Machine-learning estimates, not calculations

estimated r2SCAN+rVV10 gives P212121 BeO2H2(101) on R-3 Te4O9(0001) a work of separation of 0.43 J m⁻².

estimated r2SCAN+rVV10 gives a Cu (110)/AgGaTe2 (101) junction (remark: this method failed a lab check: work of separation) a work of separation of 1.65 J m⁻².

estimated r2SCAN+rVV10 predicts that a CuMnAs (001)/YMg (100) junction has a work of separation of 2.94 J m⁻².

estimated r2SCAN+rVV10 predicts that a HfGe2 (010)/Co2AlSi2 (01-11) junction has a work of separation of 3.1 J m⁻².

estimated r2SCAN+rVV10 predicts that a hexagonal La (0001)/Li3Sb (100) junction (remark: this method failed a lab check: work of separation) has a work of separation of 1.17 J m⁻².

estimated r2SCAN+rVV10 gives an Y2C (10-14)/Hf3Ge2 (100) junction a work of separation of 2.44 J m⁻².

estimated r2SCAN+rVV10 gives Pm-3m Pd3Sn(111) on Pm-3m MgPd(111) a work of separation of 2.68 J m⁻².

estimated r2SCAN+rVV10 gives I41/amd Mo2N(101) on P6/mmm SrPd5(10-10) a work of separation of 4.64 J m⁻².

estimated r2SCAN+rVV10 predicts that Im-3m Mo(110) on P42/mnm CrO2(110) has a work of separation of 3.02 J m⁻².

estimated r2SCAN+rVV10 predicts that I4/mcm Nb5Si3(101) on Fd-3m YPt2(110) has a work of separation of 3.58 J m⁻².

estimated r2SCAN+rVV10 gives K (110)/WO2 (100) (remark: this method has passed no lab check, and failed one on pairs that react) a work of separation of 0.83 J m⁻².

estimated r2SCAN+rVV10 gives P6222 TaGe2(10-10) on I4/mmm Li2CN2(101) (remark: this method failed a lab check: work of separation) a work of separation of 1.08 J m⁻².

estimated r2SCAN+rVV10 predicts that I4/m Nb5Se4(110) on P42/mnm MoO2(100) has a work of separation of 0.91 J m⁻².

estimated r2SCAN+rVV10 gives a LaS (100)/TlSbTe2 (10-14) junction (remark: this method failed a lab check: work of separation) a work of separation of 1.43 J m⁻².

estimated r2SCAN+rVV10 gives a La2O2Te (102)/NaNO3 (10-14) junction a work of separation of 0.51 J m⁻².

estimated r2SCAN+rVV10 gives an Ag (110)/AlSb (111)A junction (remark: this method failed a lab check: work of separation) a work of separation of 1.28 J m⁻².

estimated r2SCAN+rVV10 predicts that P63/mmc NiSb(10-10) on I-42m Zr3GeO8(001) (remark: this method failed a lab check: work of separation) has a work of separation of 0.42 J m⁻².

estimated r2SCAN+rVV10 gives an AgLaOS (001)/AlP (110) junction a work of separation of 1.09 J m⁻².

estimated r2SCAN+rVV10 predicts that a LaH2 (111)/YRh2 (111) junction has a work of separation of 2.18 J m⁻².

estimated r2SCAN+rVV10 predicts that a SmRh (110)/YSF (0001) junction (remark: this method failed a lab check: work of separation) has a work of separation of 1.21 J m⁻².

estimated r2SCAN+rVV10 predicts that I41/amd Sn(110) on I4/mcm CoSn2(100) has a work of separation of 1.27 J m⁻².

estimated r2SCAN+rVV10 predicts that Nb (110)/NiGe (111) (remark: this method has passed no lab check, and failed one on pairs that react) has a work of separation of 3.75 J m⁻².

estimated r2SCAN+rVV10 predicts that a Ti2GaC (10-10)/Ti (10-10) junction has a work of separation of 3.55 J m⁻².

estimated r2SCAN+rVV10 gives a Mo2N (101)/SnSe (100) [Pnma] junction (remark: this method failed a lab check: work of separation) a work of separation of 2.61 J m⁻².